RuO2 on Si(110) was studied in ML-r2SCAN with HSE06 band edges (remark: this method failed a lab check), where its Schottky barrier height for electrons equals 0.43 eV. Within ML-r2SCAN, Zn₃TeS₃F in R3m is found to have an effective hole mass of 1.03 mₑ.